Properties predicted by machine learning for materials that may not exist (not simulated directly).

[ML-r2SCAN+rVV10] PdNi2 (R3m): reflectance at 633 nm = 71 %
[ML-r²SCAN] Sr2VZn3Ga4 (P-4m2): reflectance at 633 nm = 59 %
[ML-r²SCAN] ZnInRe3Pt25 (P-62m): reflectance at 633 nm = 68 %
[ML-r²SCAN] Sr2Ag2Ge2Pt2Au21 (P4/mbm): reflectance at 633 nm = 64 %
[ML-r²SCAN] HfTaNi6 (P-6m2): reflectance at 633 nm = 59 %
[ML-r²SCAN] LiPtGe2 (Fm-3m): reflectance at 633 nm = 62 %
[ML-r²SCAN] MgRuPtCu (Pmmm): reflectance at 633 nm = 65 %
[ML-r²SCAN] ScYNi2 (I4/mmm): reflectance at 633 nm = 46 %